Estimated by a model fitted to DFT

compound	symmetry	case	theory	remark	result
alpha-quartz GeO2	P3121	Li on Ge's site next to S on O's site	ML-hybrid DFT (HSE06)	-	binding energy of the complex (energy released on pairing) for EF at the CBM 0.81 eV
GaP	-	Sb interstitial migration, 1+ charge state	surrogate DFT (r2SCAN)	-	migration barrier 0.89 eV
zinc-blende SiGe	-	Ni–Zn defect pair (Ni_Si–Zn_Ge), chemically ordered alloy	surrogate hybrid DFT (HSE06)	shallow levels aren't counted	double acceptor level (−/2−) above Ev 0.74 eV
bixbyite In₂O₃	Ia3̄, No. 206	Be–Sn defect pair (Be_In–Sn_In)	surrogate hybrid DFT (HSE06)	shallow levels aren't counted	donor level (+/0) above Ev 0.86 eV
alpha-Al2O3	R-3c	C on Al's site next to Sn on Al's site	estimated hybrid DFT (HSE06)	shallow levels aren't counted	triple acceptor level (2−/3−) below Ec 1.97 eV
rutile SnO₂	P4₂/mnm, No. 136	Ti–Zn defect pair (Ti_Sn–Zn_Sn)	ML-estimated hybrid DFT (HSE06)	-	binding energy of the complex (energy released on pairing) for Ti_Sn⁰ + Zn_Sn⁰ -> (Ti_Sn–Zn_Sn)⁰ 0.73 eV
HfO2	Pca21	F on O's site next to Lu on Hf's site	estimated hybrid DFT (HSE06)	-	binding energy of the complex (energy released on pairing) for EF at the CBM 0.22 eV
ZrSiO₄	I4₁/amd, No. 141	Ga–Mg defect pair (Ga_Zr–Mg_Si)	ML-predicted hybrid DFT (HSE06)	-	binding energy of the complex (energy released on pairing) for Ga_Zr⁰ + Mg_Si⁰ -> (Ga_Zr–Mg_Si)⁰ 1.45 eV